Estimated by a model fitted to DFT

We ran estimated HSE06 on the Sc_Zr-C_i pair in monoclinic ZrO2 in P21/c and found that its binding energy of the complex formed via Sc_Zr(-1) + C_i(0) → Sc_Zr–C_i(-1) is 0.34 eV.
When the Mg_Zn-V_Se complex in zinc-blende ZnSe is calculated with surrogate HSE06, the fixed-charge binding energy (q = 0) is 0.27 eV.
We ran surrogate HSE06 on silicon on the lanthanum site paired with interstitial nitrogen in hexagonal La2O3 and found that its binding energy of the -2 complex is 0.92 eV.
We ran ML-HSE06 on the Mg_Sn substitutional defect adjacent to one Cr atom in an interstitial position in α-SnO in P4/nmm and found that its reaction energy gain for Mg_Sn(-2) + Cr_i(+2) → Mg_Sn–Cr_i(0) is 1.86 eV.